According to ML-r²SCAN+rVV10, a film of cubic LaMg(110) on LaIn2(0001) [P6/mmm] (remark: this method failed a lab check) has a work of separation of 2.20 J/m².

According to ML-r²SCAN+rVV10, a film of hexagonal MoSe2(0001) on rhombohedral NdAlO3(0001) (remark: this method failed a lab check) has a work of separation of 0.37 J/m².

According to ML-r²SCAN+rVV10, a film of tetragonal BaWO4(001) on cubic Cu2O(110) (remark: this method failed a lab check) has a work of separation of 0.95 J/m².

According to ML-r²SCAN+rVV10, a film of cubic KCl(100) on cubic ScPdSb(110) (remark: this method failed a lab check) has a work of separation of 0.51 J/m².

At the ML-r²SCAN+rVV10 level, a film of orthorhombic SrZnO2(100) on monoclinic Nb2O5(111) (remark: this method failed a lab check) shows a work of separation of 1.39 J/m².

At the ML-r²SCAN+rVV10 level, a film of cubic MgAg(110) on cubic CaS(100), lattice match 2 (remark: this method failed a lab check) shows a work of separation of 0.57 J/m².

At the ML-r²SCAN+rVV10 level, a film of tetragonal Mo2B(101) on orthorhombic Pb3O4(100) (remark: this method failed a lab check) shows a work of separation of 3.16 J/m².

At the ML-r²SCAN+rVV10 level, a film of cubic ZnSe(110) on orthorhombic YF3(010) (remark: this method failed a lab check) shows a work of separation of 0.32 J/m².

At the ML-r²SCAN+rVV10 level, a film of cubic LuPd(110) on rhombohedral GaF3(01-12) (remark: this method failed a lab check) shows a work of separation of 2.30 J/m².

At the ML-r²SCAN+rVV10 level, a film of orthorhombic HfGe2(001) on hexagonal PtSb(10-10), lattice match 2 (remark: this method failed a lab check) shows a work of separation of 1.42 J/m².

At the ML-r²SCAN+rVV10 level, a film of hexagonal TaS2(0001) on tetragonal Cu2HgGeS4(001), lattice match 2 (remark: this method failed a lab check) shows a work of separation of 0.53 J/m².

At the ML-r²SCAN+rVV10 level, a film of tetragonal Ba2Nb5O9(001) on cubic RbBr(100) (remark: this method failed a lab check) shows a work of separation of 0.53 J/m².

At the ML-r²SCAN+rVV10 level, a film of hexagonal Al5C3N(0001) on orthorhombic CaB2O4(001) (remark: this method failed a lab check) shows a work of separation of 0.64 J/m².

At the ML-r²SCAN+rVV10 level, a film of orthorhombic SnWO4(010) on monoclinic BiVO4(010) (remark: this method failed a lab check) shows a work of separation of 0.50 J/m².

At the ML-r²SCAN+rVV10 level, a film of cubic LaMg(111) on cubic Dy2O3(110) (remark: this method failed a lab check) shows a work of separation of 1.70 J/m².

According to ML-r²SCAN+rVV10, a film of cubic GaAs(110) on cubic Cu2O(110), lattice match 2 (remark: this method failed a lab check) has a work of separation of 1.12 J/m².

According to ML-r²SCAN+rVV10, a film of cubic Cu(111) on orthorhombic SiSe2(100) (remark: this method failed a lab check) has a work of separation of 0.55 J/m².

At the ML-r²SCAN+rVV10 level, a film of cubic Pt(111) on tetragonal PtS(101) (remark: this method failed a lab check) shows a work of separation of 2.30 J/m².

According to ML-r²SCAN+rVV10, a film of cubic Pb(100) on tetragonal Zr3Te(110), lattice match 2 (remark: this method failed a lab check) has a work of separation of 2.47 J/m².

According to ML-r²SCAN+rVV10, a film of cubic SrSe(100) on cubic Li2O(111) (remark: this method failed a lab check) has a work of separation of 0.35 J/m².

At the ML-r²SCAN+rVV10 level, a film of hexagonal Mg3BN3(10-10) on monoclinic Nb2O5(100) (remark: this method failed a lab check) shows a work of separation of 1.48 J/m².

At the ML-r²SCAN+rVV10 level, a film of tetragonal Pt2Si(101) on InSe(0001) [P-6m2] (remark: this method failed a lab check) shows a work of separation of 0.62 J/m².

At the ML-r²SCAN+rVV10 level, Fm-3m Cu(100) on I4/mmm Bi2O2Se(103), fit 2 (remark: this method failed a lab check) shows a work of separation of 1.33 J/m².

According to ML-r²SCAN+rVV10, Pm-3n Nb3Ge(100) on P63/mmc CuScO2(11-20) (remark: this method failed a lab check) has a work of separation of 2.29 J/m².

According to ML-r²SCAN+rVV10, a film of tetragonal NbAs(001) on orthorhombic LaRh(010) (remark: this method failed a lab check) has a work of separation of 2.73 J/m².

At the ML-r²SCAN+rVV10 level, a film of orthorhombic PtO2(110) on rhombohedral Bi2Se3(0001) (remark: this method failed a lab check) shows a work of separation of 0.62 J/m².

According to ML-r²SCAN+rVV10, a film of orthorhombic WP2(111) on rhombohedral LaCuO2(11-20) (remark: this method failed a lab check) has a work of separation of 1.28 J/m².

At the ML-r²SCAN+rVV10 level, a film of orthorhombic TiSi(210) on monoclinic ZrS3(001) (remark: this method failed a lab check) shows a work of separation of 0.88 J/m².

According to ML-r²SCAN+rVV10, a film of tetragonal Ta2B(101) on tetragonal Rb2CaH4(001) (remark: this method failed a lab check) has a work of separation of 1.20 J/m².

At the ML-r²SCAN+rVV10 level, a film of rhombohedral In6WO12(0001) on orthorhombic GdAlO3(110) (remark: this method failed a lab check) shows a work of separation of 1.92 J/m².

At the ML-r²SCAN+rVV10 level, a film of orthorhombic AlInN2(100) [wurtzite (11-20)] on tetragonal Ta3B2(100) (remark: this method failed a lab check) shows a work of separation of 3.83 J/m².

At the ML-r²SCAN+rVV10 level, R-3m CdCN2(01-12) on Fm-3m Cs2PbCl6(100) (remark: this method failed a lab check) shows a work of separation of 0.20 J/m².